compound & symmetry & system & functional & surface energy [J/m²] \\
\hline
(20-21) Zr$_{2}$Te surface & P-62m & - & ML-r²SCAN & 0.97 \\
(101) Nb$_{3}$K$_{2}$CsO$_{9}$ surface & P4mm & - & ML-GGA-PBEsol & 0.73 \\
(20-1) Mo$_{4}$Al$_{4}$Ti$_{6}$P$_{6}$O$_{45}$ surface & C2/m & - & ML-r²SCAN & 0.68 \\
Hf2TiAgN & P4/mmm & (001) surface & ML-r²SCAN & 2.04 \\
(100) C$_{5}$H$_{9}$FN$_{2}$O$_{3}$ surface & P2$_{1}$2$_{1}$2$_{1}$ & - & ML-r2SCAN+rVV10 & 0.22 \\
(011) AuTbBaTe$_{2}$Ge surface & Cmcm & - & ML-r2SCAN+rVV10 & 0.60 \\
(100) PtCdSc$_{3}$N surface & P2$_{1}$3 & - & ML-r²SCAN & 1.41 \\
(110) BeBa$_{3}$O$_{4}$ surface & Pmc2$_{1}$ & - & ML-r²SCAN & 0.54 \\
(113) Ir$_{2}$ZrHfSb$_{2}$ surface & P-4m2 & - & ML-r²SCAN & 1.89 \\
CaCO3 & P21 & (210) surface & ML-r²SCAN & 0.54 \\
(010) Ba$_{2}$O$_{2}$S$_{6}$ surface & P2$_{1}$/c & - & ML-r²SCAN & 0.30 \\
(001) Ag$_{2}$Ga$_{2}$Er$_{5}$Ge$_{2}$ surface & Imm2 & - & ML-r²SCAN & 1.01 \\